Output of a DFT surrogate for real and hypothetical materials:

With ML-r2SCAN meta-GGA, we obtain for VRe$_{8}$Mo$_{4}$ in R$\bar{3}$m, #166 an absorption of a small sphere in water (400 to 700 nm) of 8.7 μm²/μm³.

With ML-r2SCAN meta-GGA, we obtain for ordered W$_{0.625}$Mo$_{0.375}$ in P4/mmm, #123 an absorption of a small sphere in water (400 to 700 nm) of 10 μm²/μm³.

Calculations on IrMo2S6 in C2/m with ML-r²SCAN+rVV10 yield an absorption of a small sphere in water (400 to 700 nm) of 7.9 μm²/μm³.

With ML-r2SCAN meta-GGA, we obtain for La2Co3ZrAl4 in P-4m2 an absorption of a small sphere in water (400 to 700 nm) of 16 μm²/μm³.

Calculations on Sc$_{4}$Pd$_{2}$YAu in R$\bar{3}$m, #166 with ML-r2SCAN meta-GGA yield an absorption of a small sphere in water (400 to 700 nm) of 27 μm²/μm³.

Calculations on La$_{2}$AuIr$_{16}$ in R3m, #160 with ML-r2SCAN meta-GGA yield an absorption of a small sphere in water (400 to 700 nm) of 10 μm²/μm³.

Calculations on Sc₆AlBi₂ in #189 with ML-r2SCAN meta-GGA yield an absorption of a small sphere in water (400 to 700 nm) of 16 μm²/μm³.

With ML-r2SCAN meta-GGA, we obtain for ordered Zr$_{2}$ScAs$_{2.5}$P$_{0.5}$ in P4/m, #83 an absorption of a small sphere in water (400 to 700 nm) of 13 μm²/μm³.

With ML-r2SCAN meta-GGA, we obtain for RhMn$_{3}$Sc$_{4}$ in I4/mmm, #139 an absorption of a small sphere in water (400 to 700 nm) of 20 μm²/μm³.

Calculations on La$_{4}$BiNTe in Cmcm, #63 with ML-r2SCAN meta-GGA yield an absorption of a small sphere in water (400 to 700 nm) of 15 μm²/μm³.

Calculations on ordered SrMg$_{0.5}$Zn$_{1.5}$Rh$_{2}$ in P$\bar{4}$m2, #115 with ML-r2SCAN meta-GGA yield an absorption of a small sphere in water (400 to 700 nm) of 20 μm²/μm³.

Calculations on Mo$_{2}$RuB$_{2}$ in P$\bar{1}$, #2 with ML-r2SCAN meta-GGA yield an absorption of a small sphere in water (400 to 700 nm) of 11 μm²/μm³.

Calculations on Ba$_{3}$Ir$_{7}$Si$_{2}$ in R$\bar{3}$m, #166 with ML-r2SCAN meta-GGA yield an absorption of a small sphere in water (400 to 700 nm) of 17 μm²/μm³.

With ML-r2SCAN meta-GGA, we obtain for Ca3Ni2Pt7 in R-3m an absorption of a small sphere in water (400 to 700 nm) of 18 μm²/μm³.

Calculations on Nb$_{3}$V$_{8}$Rh in R3m, #160 with ML-r2SCAN meta-GGA yield an absorption of a small sphere in water (400 to 700 nm) of 10 μm²/μm³.

Calculations on YRhGaSb$_{3}$ in P3m1, #156 with ML-r²SCAN+rVV10 yield an absorption of a small sphere in water (400 to 700 nm) of 13 μm²/μm³.

With ML-r2SCAN meta-GGA, we obtain for Sr$_{2}$CuAg$_{4}$Zn$_{3}$ in P$\bar{4}$m2, #115 an absorption of a small sphere in water (400 to 700 nm) of 27 μm²/μm³.

With ML-r2SCAN meta-GGA, we obtain for Cr3V8Pt in R3m an absorption of a small sphere in water (400 to 700 nm) of 9 μm²/μm³.

Calculations on LaSeAs in I4/mmm, #139 with ML-r2SCAN meta-GGA yield an absorption of a small sphere in water (400 to 700 nm) of 23 μm²/μm³.

With ML-r2SCAN meta-GGA, we obtain for Ag$_{2}$Ni$_{2}$Ir in F$\bar{4}$3m, #216 an absorption of a small sphere in water (400 to 700 nm) of 16 μm²/μm³.

Calculations on LaY$_{3}$Ru$_{2}$ in P4/mmm, #123 with ML-r2SCAN meta-GGA yield an absorption of a small sphere in water (400 to 700 nm) of 19 μm²/μm³.

Calculations on La$_{14}$In$_{24}$Fe$_{3}$Ni$_{27}$Ru$_{2}$ in P4mm, #99 with ML-r2SCAN meta-GGA yield an absorption of a small sphere in water (400 to 700 nm) of 19 μm²/μm³.

With ML-r²SCAN+rVV10, we obtain for Ca$_{5}$ScSe$_{6}$ in C2/m, #12 an absorption of a small sphere in water (400 to 700 nm) of 1.2 μm²/μm³.

With ML-r2SCAN meta-GGA, we obtain for SrYSn7Pd in P4/mmm an absorption of a small sphere in water (400 to 700 nm) of 13 μm²/μm³.